Q: What does ML-r2SCAN meta-GGA give for Ba<sub>2</sub>SmTaO<sub>6</sub> (Fm-3m, #225) (remark: 4f levels left out)?
A: The gap slope with pressure is 18 meV/GPa.

Q: What does ML-r2SCAN meta-GGA give for Ni13Si3 (C2)?
A: The vibrational free energy (600 K) is -104 meV/atom.

Q: What does ML-r2SCAN shifted to the HSE06 gap give for NaRhO2 (P63/mmc)?
A: The refractive index at 589 nm is 2.4.

Q: What does ML-r2SCAN meta-GGA give for Ti<sub>2</sub>NbC<sub>3</sub> (P-3m1, #164)?
A: The highest phonon frequency is 741 cm-1.